These calculated values have been blurred a little, so none is exact.

For reference, the approximate HSE06 E_mig for 3D diffusion for interstitial Sn (Sn_i) diffusion in silicon (No. 227, diamond-cubic, q=+2) is about 1.25 eV.
Applied to Fe migration by the interstitial mechanism in HfSiO4 (I41/amd, zircon-type, charge 0, unpaired electrons: 2), approximate r2SCAN gives the migration barrier along [0 0 1] as about 0.48 eV.
Estimated E_mig for 3D diffusion for interstitial Mn (Mn_i) diffusion in carbon (No. 227, diamond-cubic, q=0, unpaired electrons: 1) (remark: If the spin changes on the way, to 3 unpaired electrons, the barrier in r2SCAN could be as low as 1.38 eV; If the spin changes on the way, to 3 unpaired electrons, the barrier in HSE06 could be as low as 0.82 eV) (approximate r2SCAN): 1.37 eV.
Next is interstitial Zn (Zn_i) diffusion in alumina (No. 12, θ-phase, q=+2), where approximate r2SCAN puts the migration barrier along [0 1 0] at about 1.19 eV.
Modelling interstitial Cr (Cr_i) diffusion in yttrium fluoride (No. 62, orthorhombic, q=+3, unpaired electrons: 3) (remark: The lowest form's or the saddle's largest moves, in the smaller cell and then in HSE06, add up to over 0.8 Å, so HSE06's value is less sure) with approximate r2SCAN, one finds that the migration barrier along [0 1 0] is about 2.5 eV.
Within approximate HSE06, the migration barrier along [0 0 1] for Ti migration by the interstitial mechanism in Ga2O3 (C2/m, β-phase, charge +2) (remark: In r2SCAN a form with the displaced host atom further from the guest, or the host further rearranged, lies up to 0.2 eV below the lowest compact form; In r2SCAN, at the highest saddle, a mostly filled level lies 0.21 eV above the host's conduction edge, so with that method's gap the defect may not hold this charge there; The program warned of excitonic_instability at the lowest form or on the highest hop, so an electronic state may not be the lowest; At the highest saddle the closed shell isn't the lowest electronic state) comes to about 1.92 eV.
If approximate r2SCAN is used for interstitial Br (Br_i) diffusion in SiGe (No. 216, ordered zinc-blende, q=+1) (remark: At the highest saddle the closed shell isn't the lowest electronic state), the resulting E_mig for 3D diffusion is 2.0 eV.
[approximate r2SCAN] The E_mig for 3D diffusion for Ge migration by the interstitial mechanism in Al2O3 (R-3c, corundum, charge +4) is about 3.28 eV.
Next is Mo migration by the interstitial mechanism in Ge (Fd-3m, diamond-cubic, charge +1, unpaired electrons: 1) (remark: The search reached its limit of time before it had tried every likely hop, so a lower path is likelier than usual; The program warned of excitonic_instability at the lowest form or on the highest hop, so an electronic state may not be the lowest; If the spin changes on the way, to 3 unpaired electrons, the barrier in r2SCAN could be as low as 0.68 eV; If the spin changes on the way, to 5 unpaired electrons, the barrier in r2SCAN in the smaller cell could be as low as 0.83 eV), where approximate r2SCAN puts the E_mig for 3D diffusion at 1.33 eV.
Using approximate r2SCAN, we find that the migration barrier along [1 1 -1] for diffusion of Sc-site Y via Sc vacancies in scandium oxide (No. 206, bixbyite, q=-3) is about 2.68 eV.
The approximate r2SCAN prediction for the E_mig for 3D diffusion of diffusion of Si-site B via Si vacancies in silicon (No. 227, diamond-cubic, q=0, unpaired electrons: 1) is about 2.10 eV.
For the E_mig for 3D diffusion for interstitial Ga (Ga_i) diffusion in zinc sulfide (No. 216, zinc-blende, q=+3), the approximate HSE06 value is about 2.44 eV.
Within approximate HSE06, the migration barrier at least along [1 0 -1] for interstitial P (P_i) diffusion in zinc telluride (No. 216, zinc-blende, q=-1) (remark: The final single points moved r2SCAN's barrier by -0.15 eV, so it depends on the k-points, or on which electronic state a run finds) comes to about 0.24 eV.
